A machine-learned model estimated all of the following values to approximate the stated functional; they are not calculations or measurements. Some random noise has been added.

For a pair of adjacent defects in silicon comprising a single W atom replacing Si and the Pt-on-Si substitution, we find the ML-estimated HSE06 association energy (energy released on pairing, with all species neutral) to be 0.8 eV.
Note that the ML-estimated HSE06 trapping energy (energy released when the neutral cluster binds one more neutral interstitial) for a single C interstitial added to the Bi4V cluster in silicon is about 0.68 eV.
ML-estimated HSE06 pair dissociation energy (energy needed to split the neutral pair into isolated neutral defects) for substitutional Pt on the Ge site adjacent to an extra Pt atom between lattice sites in germanium: 1.3 eV.
For a single Nb interstitial trapped by a vacant site bordered by four Al in substitutional positions in germanium, the attachment energy (one extra neutral interstitial joining a neutral cluster, positive if bound) expected from ML-estimated HSE06 is about 1.88 eV.
